YGe₃(021)/SrTe(100) stack | ML-r2SCAN+rVV10 (remark: this method failed a lab check) | work of separation 0.6 J/m²
WSi₂(001)/SrGa₂Te₄(110) stack, fit 2 | ML-r2SCAN+rVV10 (remark: this method failed a lab check) | work of separation 1.0 J/m²
C₂₇H₂₉NO₆S (P1) | ML-r²SCAN | static dielectric constant 3.7
amorphous silicon hafnium zirconium gallium oxynitride (Hf/(Si+Hf+Zr+Ga) = 0.31, Zr/(Si+Hf+Zr+Ga) = 0.17, Ga/(Si+Hf+Zr+Ga) = 0.14, N/(N+O) = 0.45) | ML-r2SCAN with HSE06's shift (remark: a learned potential made the glass; this method failed a lab check) | estimated Tauc gap 3.7 eV